## Co2P/O-terminated diamond (001) Schottky contact
ML-r²SCAN results
interface energy: -1.05 J/m²

## AgHgPO4(101) slab (P2_1/c, No. 14)
ML-r²SCAN results
ionization energy: 6.45 eV

## Li in Cu at 400 K
ML-r²SCAN results
free energy of segregation to grain boundaries: -0.28 eV

## Al4Sb3As (P-43m, No. 215), Al diffusing interstitially, path: the easiest
ML-r²SCAN+rVV10 on a learned potential's paths results
migration barrier: 0.81 eV

## Ac5La5P8O2 (P-1, No. 2)
ML-r²SCAN+rVV10 results
formation energy: -2.03 eV/atom

## Y6Bi2As3Se (P-6m2, No. 187)
ML-r²SCAN+rVV10 results
formation energy: -1.61 eV/atom

## KNaNpCl6(0001) slab (P-31c, No. 163)
ML-r²SCAN+rVV10 results
ionization energy: 6.11 eV

## Li26AgBi9 (P-62m)
ML-r²SCAN+rVV10 results
mean electron effective mass: 0.29 m_e

## tetragonal TaRu (111)/tetragonal BaHCl (001) Schottky contact
ML-r²SCAN+rVV10 with HSE06 band edges results
remark: this method failed a lab check
electron barrier: 1.26 eV

## ThNBr (R-3m, No. 166)
ML-r²SCAN+rVV10 results
mean electron effective mass: 1.14 m_e

## Ga4Te3 (Pmma, No. 51)
ML-r²SCAN results
formation energy: -0.26 eV/atom

## monoclinic BiVO4 (11-1)/HfO2 (100) [Pca2_1] junction
ML-r²SCAN+rVV10 with HSE06 band edges results
valence offset (film less substrate): 1.06 eV